Neural-network predictions (not first-principles results)

We ran ML-DD-RSH-CAM on Se vacancy in Si2Se3 [R-3] (remark: further charges may be stable) and found that its ε(0/-) − E_v is 2.8 eV.
When a Si-on-As substitution (Si_As) in As4Sr3 [Fdd2] is calculated with ML-HSE (remark: further charges may be stable), the ε(0/-) − E_v is 0.7 eV.